Estimated by a model fitted to DFT

rhombohedral lanthanum aluminum oxide, interstitial In (Inᵢ) diffusion, triply positive; ML-r2SCAN; migration barrier: 1.26 eV
diamond cubic Si [Fd-3m], As on Si's site next to F on Si's site; ML-HSE06; E_bind for (As_Si–F_Si)× formed from As_Si• + F_Si′ (positive if bound): 1.67 eV
sapphire (aluminium oxide), O antisite on the Al site neighboring Cu at an interstitial site; estimated HSE06 (remark: shallow levels aren't counted); trap level E_t − E_v (0/-): 4.45 eV
α-quartz silicon dioxide [P3₂21], Al replacing Si neighboring Ga replacing O; ML-predicted HSE06 (remark: shallow levels aren't counted); trap level E_t − E_v (4+/3+): 0.86 eV
cubic Sc2O3 [Ia-3], Mg on Sc's site next to Nb on Sc's site; ML-HSE06 (remark: shallow levels aren't counted); trap level E_t − E_v (-/2-): 5.69 eV
monoclinic HfO2 [P21/c], interstitial C next to interstitial Ni; estimated HSE06 (remark: shallow levels aren't counted); trap level E_t − E_v (-/2-): 3.69 eV
4H-carborundum, migration of the I_C–V_C pair, singly negative; ML-predicted HSE06; migration barrier: 4.58 eV
rock salt magnesia, migration of the La_Mg–V_Mg pair, singly negative; ML-r2SCAN; migration barrier: 3.1 eV